These calculated values have been blurred a little, so none is exact

Within approximate HSE06, Ge on the Al site complexed with Hf on the Al site in α-alumina is found to have an E_b ((Ge_Al–Hf_Al)^+2 from Ge_Al^+1 + Hf_Al^+1, > 0 is attractive) of -0.01 eV.

Within approximate r2SCAN, Mn interstitial migration in hafnium oxide (Pca21) (polar orthorhombic, net charge 0, unpaired electrons: 1) (remark: If the spin changes on the way, to 3 unpaired electrons, the barrier in r2SCAN could be as low as 1.61 eV; If the spin changes on the way, to 3 unpaired electrons, the barrier in HSE06 could be as low as 1.47 eV) is found to have a barrier to migration in the [0 0 1] direction of 1.92 eV.

Mn interstitial migration in zinc selenide (F-43m) (zinc-blende, doubly positive, unpaired electrons: 5) was studied in approximate HSE06, where its 3D migration barrier equals 1.08 eV.

Within approximate HSE06, Se on the P site complexed with a vacant In site in zinc-blende indium phosphide (F-43m) (remark: Se_P–v_In can rearrange into a lower defect) is found to have a (0/-1) thermodynamic transition level above the valence band edge of 0.23 eV.

S interstitial migration in zirconium silicate (I41/amd) (zircon-type, doubly positive) was studied in approximate r2SCAN, where its barrier to migration in the [0 0 1] direction equals 1.65 eV.

Within approximate HSE06, N on S's site next to interstitial H in 2H-WS2 (P63/mmc) is found to have an E_b (neutral pair from neutral constituents, > 0 is attractive) of 4.36 eV.

Within approximate HSE06, Zn interstitial migration in carbon (Fd-3m) (diamond-cubic, doubly positive) is found to have a 3D migration barrier of 0.99 eV.

Within approximate HSE06, B on Ga's site next to Mn on Ga's site in wurtzite GaN (P63mc) is found to have an E_b (neutral pair from neutral constituents, > 0 is attractive) of 0.13 eV.

Within approximate HSE06, F on the S site complexed with Se on the S site in 2H-molybdenum disulfide (P63/mmc) (remark: F_S–Se_S(-1) has its parts in two layers) is found to have an E_b ((F_S–Se_S)^-1 from F_S^-1 + Se_S^0, > 0 is attractive) of 0.08 eV.

Within approximate HSE06, Mg on the Ga site complexed with O on the As site in zinc-blende gallium arsenide (F-43m) (remark: the host may rearrange around O_As(-1)) is found to have an E_b ((Mg_Ga–O_As)^-2 from Mg_Ga^-1 + O_As^-1, > 0 is attractive) of 1.18 eV.

Ga on the Sn site complexed with Na on the Sn site in α-tin monoxide was studied in approximate HSE06, where its (0/-2) thermodynamic transition level above the valence band edge equals 0.66 eV.

Within approximate HSE06, a vacant B site in cubic boron arsenide is found to have a (-2/-3) thermodynamic transition level above the valence band edge of 1.29 eV.